- BaSi6N8 [Imm2], O on N's site, in the growth that favours it most: ML-r2SCAN with HSE06 band edges (remark: further charges may be stable) formation energy (EF = Eg/2) 0.03 eV
- stannite-type copper zinc tin sulphide, V_S, at the allowed chemical potentials that minimize its formation energy: ML-r2SCAN with HSE06 band edges (remark: further charges may be stable) formation energy (EF = Eg/2) 1.18 eV
- Na3Li9As2S9 [Pnnm, orthorhombic], P_S, at the allowed chemical potentials that minimize its formation energy: ML-r2SCAN+rVV10 with HSE06 band edges (remark: further charges may be stable) formation energy (EF = Eg/2) 2.78 eV
- AgGeSiP3 [Cm, monoclinic], In_i: an ML model of the study of a defect (r2SCAN, against HSE06's band edges) (remark: further charges may be stable) energy of formation of the defect with the Fermi energy at the gap centre, in the growth limit that favours it 3.70 eV